Estimated by a model fitted to DFT

formula & space group & case & theory & remark & result \\
\hline
beta-Si$_3$N$_4$ & P6$_3$/m, No. 176 & $\mathrm{Na_{Si}}$-$\mathrm{Na_{Si}}$ & ML-predicted DFT-HSE06 & shallow levels aren't counted & transition level ε(2-/3-) measured down from the CBM 2.66 eV \\
monoclinic Ga$_2$O$_3$ & - & $\mathrm{C_{i}}$-$\mathrm{v_{Ga}}$ & ML-predicted DFT-HSE06 & shallow levels aren't counted & transition level ε(0/-) measured down from the CBM 2.08 eV \\
wurtzite AlN & P6$_3$mc, No. 186 & $\mathrm{Li_{i}}$-$\mathrm{Ti_{Al}}$ & ML-estimated DFT-HSE06 & shallow levels aren't counted & transition level ε(2+/+) measured down from the CBM 2.8 eV \\
2H-MoS$_2$ & - & $\mathrm{Zr_{Mo}}$-$\mathrm{Ta_{Mo}}$ & ML-predicted DFT-HSE06 & shallow levels aren't counted & transition level ε(-/2-) measured down from the CBM 1.24 eV \\
HfO$_2$ & Pca2$_1$, No. 29 & $\mathrm{Cr_{i}}$-$\mathrm{Sc_{Hf}}$ & ML-DFT-HSE06 & shallow levels aren't counted & transition level ε(-/2-) measured down from the CBM 0.91 eV \\
ordered Hf$_{0.5}$Zr$_{0.5}$O$_2$ & Pc, No. 7 & $\mathrm{Mg_{Hf}}$-$\mathrm{Ca_{Hf}}$, an ordered alloy & ML-predicted DFT-HSE06 & shallow levels aren't counted & transition level ε(2-/4-) measured down from the CBM 3.74 eV \\
MgO & Fm-3m & Ag on Mg's site next to F on O's site & estimated DFT-HSE06 & shallow levels aren't counted & transition level ε(+/0) measured down from the CBM 4.75 eV \\
diamond cubic Si & - & $\mathrm{Fe_{i}}$-$\mathrm{C_{i}}$ & surrogate DFT-HSE06 & shallow levels aren't counted & transition level ε(+/0) measured down from the CBM 0.81 eV \\
hexagonal La2O3 & P-3m1 & Mg on La's site next to Te on O's site & ML-estimated DFT-HSE06 & shallow levels aren't counted & transition level ε(+/-) measured down from the CBM 3.15 eV \\
monoclinic ZrO2 & P21/c & W on Zr's site next to Zn on Zr's site & ML-predicted DFT-HSE06 & shallow levels aren't counted & transition level ε(0/-) measured down from the CBM 1.78 eV \\
α-quartz SiO$_2$ & P3$_2$21, No. 154 & $\mathrm{O_{i}}$-$\mathrm{Mg_{Si}}$ & estimated DFT-HSE06 & shallow levels aren't counted & transition level ε(2+/+) measured down from the CBM 6.8 eV \\
wurtzite GaN & P6$_3$mc, No. 186 & $\mathrm{Te_{N}}$-$\mathrm{P_{N}}$ & ML-DFT-HSE06 & shallow levels aren't counted & transition level ε(3+/2+) measured down from the CBM 2.77 eV \\
α-Al$_2$O$_3$ & R$\bar{3}$c, No. 167 & $\mathrm{N_{O}}$-$\mathrm{Ga_{Al}}$ & surrogate DFT-HSE06 & shallow levels aren't counted & transition level ε(-/3-) measured down from the CBM 0.06 eV \\